Within ML-r2SCAN+rVV10, Au2CoF8 (P-1) (at 300 K) is found to have an isotopically pure lattice thermal conductivity of 2.34 W/(m K). SrZrMoO6 (#2) (calculated at 300 K) was studied in ML-r2SCAN meta-GGA, where its isotopically pure lattice thermal conductivity equals 2.56 W/(m K). Within ML-r2SCAN+rVV10, ScAl3CuBiTe6 (#8) (calculated at 300 K) is found to have an isotopically pure lattice thermal conductivity of 2.65 W/(m K). Within ML-r2SCAN meta-GGA, Cs3Pa3As2P4 (#164) (temperature: 300) is found to have a mean lattice thermal conductivity with one isotope of each element at 300 K by the Boltzmann equation in r2SCAN of 2.65 W/(m K).